crystal & space group & case & functional & surface energy [J/m2] \\
\hline
LaPd3Ir2 & P6/mmm & (21-31) surface & ML-r²SCAN & 1.73 \\
Li6Tl6Ga4Sn3Te18 & P-1, No. 2 & (011) surface plane & ML-r²SCAN & 0.18 \\
YTiAgGeO6 & Pmc2_1, No. 26 & (110) surface plane & ML-r2SCAN+rVV10 & 1.29 \\
Li3Ca4Mn2Be2BiO15 & P-1, No. 2 & (001) surface plane & ML-r2SCAN+rVV10 & 1.03 \\
Ba7Mg7In6N4 & Cmmm, No. 65 & (001) surface plane & ML-GGA-PBEsol & 0.58 \\
ZrMoO4 & P-1, No. 2 & (100) surface plane & ML-r²SCAN & 1.36 \\
ReMnIr6 & P4/mmm, No. 123 & (112) surface plane & ML-r²SCAN & 2.63 \\
KPb6CaBi3Te3 & R3, No. 146 & (01-12) surface plane & ML-r2SCAN+rVV10 & 0.42 \\
Ca2Ru2Zn & Immm, No. 71 & (001) surface plane & ML-r²SCAN & 0.81 \\
La4B6O15 & C2/c, No. 15 & (11-1) surface plane & ML-r²SCAN & 0.92 \\
Ta2TiO6 & P42/mnm & (100) surface & ML-r2SCAN+U & 1.22 \\
RbK2TeF & Pna2_1, No. 33 & (100) surface plane & ML-r²SCAN & 0.26 \\